Task: estimate the ML-DFT-r2SCAN result for orthorhombic Ga6MnY5 in Immm, No. 71.
Answer: estimated band gap 0.00 eV

Q: What does ML-r2SCAN+rVV10 give for trigonal InS2Zr in P3m1, No. 156?
A: The estimated band gap is 0.00 eV.

Task: estimate the ML-r2SCAN+rVV10 result for NaBiS2 in C2/c.
Answer: estimated band gap 1.15 eV

Task: estimate the ML-DFT-r2SCAN result for Ag8Au(BC4N4)7(CN)4 in P1.
Answer: estimated band gap 2.45 eV

Q: What does ML-DFT-r2SCAN give for tetragonal Mg26O25 in P4/mmm, No. 123?
A: The estimated band gap is 0.00 eV.

Task: estimate the ML-DFT-r2SCAN result for tetragonal CoInLa2Zn in P4/mmm, No. 123.
Answer: estimated band gap 0.00 eV

Task: estimate the ML-DFT-r2SCAN result for trigonal Fe2LuZn10 in P31m, No. 157.
Answer: estimated band gap 0.00 eV

Task: estimate the ML-DFT-r2SCAN result for Ru4PdAl5 in P4/mmm.
Answer: estimated band gap 0.00 eV

Task: estimate the ML-DFT-r2SCAN result for monoclinic InNaOSe in C2/m, No. 12.
Answer: estimated band gap 1.67 eV

Task: estimate the ML-DFT-r2SCAN result for monoclinic MnN6Zr5 in C2/m, No. 12.
Answer: estimated band gap 0.00 eV

Q: What does ML-DFT-r2SCAN give for tetragonal Ga4Ir2KPt in P4/mmm, No. 123?
A: The estimated band gap is 0.00 eV.

Q: What does ML-DFT-r2SCAN give for Ta2NbSi2 in P4/mbm?
A: The estimated band gap is 0.00 eV.